Output of a DFT surrogate for possibly hypothetical materials:

1. LiTlHgF6 [P42nm]: ML-DFT (r2SCAN) hole effective mass in the ab plane 3.0 m_0
2. MgGa4Cu5Ir5W [P4/mmm]: ML-DFT (r2SCAN) lowest of the three principal unscreened plasma energies 3.3 eV
3. Ga₃Hf₃C [Fd3̄m, No. 227]: ML-DFT (r2SCAN) reflectivity at the bottom of the spectral dip 44 %
4. AlGaTeSe₆ [P4₂nm, No. 102]: ML-DFT (r2SCAN) electron Fröhlich parameter α_e 0.6
5. Au₆RhPt [P4/mmm, No. 123]: ML-DFT (r2SCAN) E_coh 3.9 eV/atom
6. Sr3PtO4 [I4/mmm]: ML-hybrid DFT (HSE06) electronic part of the polarisability (α_el) 16 Å³ per formula unit
7. SiVO₄ [Pmn2₁, No. 31]: ML-r2SCAN+U lattice vibrational free energy at 600 K 11 meV atom⁻¹
8. ErCuGe [Pnma]: ML-DFT (r2SCAN) volume-normalised absorption cross-section of a small spherical particle in water over 400–700 nm 14 μm²/μm³
9. Sb₂NbGa [Fm3̄m, No. 225]: ML-DFT (r2SCAN) interband ε_2 at 1.5 eV 23
10. TlBiTe₃ [P2₁/m, No. 11]: ML-DFT (r2SCAN) r²SCAN bandgap excluding SOC 0.6 eV
11. CdAlO₅As [C2/c, No. 15]: ML-DFT (r2SCAN) energy spacing of the two uppermost valence bands 0.19 eV
12. Co₈Fe₅Gd₂B₁₀ [I4̄m2, No. 119]: ML-DFT (r2SCAN) 11 component of the elastic stiffness tensor in Voigt notation 376 GPa
13. Rb₃SbSe₄ [C2/c, No. 15]: ML-r2SCAN+rVV10 shifted to the HSE06 gap α_dir(589 nm) 0 per μm
14. AgRhCa₂ [R3m, No. 160]: ML-r2SCAN+rVV10 K/μ 2.5
15. Ca₅SnC₆N₁₂ [P3̄m1, No. 164]: ML-DFT (r2SCAN) estimated direct gap E_g^dir 2.8 eV
16. Gd₂O₃ [P3̄m1, No. 164], interstitial gadolinium (Gdᵢ), optimal growth conditions for forming the defect: ML-r2SCAN with HSE06 band edges (remark: further charges may be stable) formation energy E_f of the defect with charge +2 for a Fermi level at the top of the valence band -2.7 eV